Rough figures, taken from calculations and perturbed at random

approximate r2SCAN run on zinc-blende GaP, Cl interstitial migration, charge state +1 finished: migration barrier (in all three dimensions) = 1.43 eV
approximate r2SCAN run on fluorite-type CaF2, H interstitial migration, charge state -1 finished: migration barrier (in all three dimensions) = 0.66 eV
approximate r2SCAN run on zinc-blende ZnTe, migration of the Be(Zn)–V(Zn) pair, charge state -2 finished: migration barrier (in all three dimensions) = 1.65 eV